Estimated by a model fitted to DFT

{"formula": "P63mc PbI2(0001) on P63/m LaBr3(10-10)", "xc": "estimated r2SCAN+rVV10", "work of separation [J/m2]": 0.18}
{"formula": "Pnma ThSe2(001) on Pnnm InS(010)", "xc": "estimated r2SCAN+rVV10", "work of separation [J/m2]": 0.92}
{"formula": "F-43m BN(110) on R-3c AlF3(01-12)", "xc": "estimated r2SCAN+rVV10", "work of separation [J/m2]": 0.59}
{"formula": "Pnma Co2Si(101) on I4/mcm W2B(101)", "xc": "estimated r2SCAN+rVV10", "work of separation [J/m2]": 5.65}
{"formula": "P42/mnm RuO2(110) on Pnma Ni2Ge(001)", "xc": "estimated r2SCAN+rVV10", "work of separation [J/m2]": 2.4}
{"formula": "P6/mmm NbB2(0001) on P4mm PbTiO3(100)", "xc": "estimated r2SCAN+rVV10", "remark": "this method failed a lab check: work of separation", "work of separation [J/m2]": 2.9}
{"formula": "R-3c Fe2O3(0001) on Fm-3m SrO(100)", "xc": "estimated r2SCAN+rVV10", "work of separation [J/m2]": 1.69}
{"formula": "Ca(111) on B-terminated aluminium diboride-structured VB2(0001)", "xc": "estimated r2SCAN+rVV10", "remark": "this method has passed no lab check, and failed one on pairs that react", "work of separation [J/m2]": 3.28}